Estimates from a network trained on simulations (not first-principles results):

formula	symmetry	functional	bulk modulus [GPa]
ZrTa<sub>2</sub>Al	P4mm, No. 99	ML-DFT (r2SCAN)	145